Surrogate-model predictions

{"formula": "La2O3", "case": "diffusing As interstitials in charge state +5, hexagonal", "xc": "ML-estimated r2SCAN", "activation energy for migration [eV]": 1.94}
{"formula": "ZrO2", "sg": "P42/nmc", "case": "substitutional C on the O sublattice diffusing with a O vacancy in charge state 0, tetragonal", "xc": "estimated r2SCAN", "kinetic barrier to long-range diffusion [eV]": 1.47}
{"formula": "Si", "case": "+1 state of the B_Si–V_Si complex, diamond-cubic", "xc": "surrogate HSE06", "long-range migration barrier [eV]": 2.25}
{"formula": "wurtzite AlN", "case": "interstitial Mn atoms carrying total charge +2", "xc": "ML-r2SCAN", "migration energy [eV]": 2.08}
{"formula": "α-Al2O3", "case": "Pd on interstitial sites in charge state +3", "xc": "estimated r2SCAN", "activation energy for migration [eV]": 3.2}
{"formula": "TiO2", "case": "mobile interstitial Ni with charge +1, rutile", "xc": "ML-predicted HSE06", "long-range migration barrier [eV]": 0.48}
{"formula": "Y3Al5O12", "sg": "Ia-3d", "case": "Ru_i carrying total charge +1, garnet", "xc": "ML-predicted r2SCAN", "energy barrier for diffusion (excluding formation) [eV]": 1.02}
{"formula": "LiTaO3", "sg": "R3c", "case": "W migration by the interstitial mechanism, rhombohedral, charge +4", "xc": "ML-estimated r2SCAN", "energy barrier for diffusion (excluding formation) [eV]": 3.09}
{"formula": "4H-SiC", "case": "Fe on the C site paired with a C vacancy carrying total charge -1", "xc": "ML-r2SCAN", "migration barrier [eV]": 4.31}
{"formula": "Y2O3", "case": "Mn on Y moving with a neighbouring V_Y in the -3 charge state, bixbyite", "xc": "ML-predicted r2SCAN", "migration energy [eV]": 2.3}
{"formula": "wurtzite BeO", "case": "interstitial Au, q = -1", "xc": "ML-r2SCAN", "migration barrier [eV]": 1.15}
{"formula": "WS2", "sg": "P63/mmc", "case": "+1 state of Mo interstitial, bulk 2H", "xc": "ML-predicted r2SCAN", "kinetic barrier to long-range diffusion [eV]": 1.3}